Estimates, from a fitted model

# ML-estimated formation enthalpy [eV per atom]; ML-estimated melting point T_m [kelvins]; ML-estimated Young's modulus E [GPa]; ML-estimated bulk modulus [GPa]
Mn₃Sc₂Ge₃O₁₂ [Ia3̄d]: -2.54, 1800, 170, 155
Ir₃Bi: 0.11, 1800, 210, 200
MnHfO₄: -2.85, 2100, 270, 206
NaP₃Ni₄O₁₂: -2.10, 1600, 150, 115
Mo₆AgCeCs₂: 0.20, 1300, 69, 62
Pd₂Sm₂O₇: -2.12, 1900, 220, 190
Al₆P: -0.14, 970, 100, 81
HoBa₂PO₆: -3.38, 2200, 190, 140
Nb₂Ca₄O₉: -3.27, 2300, 170, 128
Sn₉Ni₃Y: -0.34, 1100, 110, 86
W₃C₂: -0.09, 2900, 480, 381
Y2SeO2: -3.57, 2300, 160, 114
NaYS₂O₈: -2.32, 1100, 73, 60
Au₃Ni₃Cu₁₂Ho₃Y₇: -0.40, 1200, 90, 87
MnH₄: 0.01, 710, 80, 46.4
Pd₂Cu₃La [P6/mmm]: -0.41, 1400, 110, 113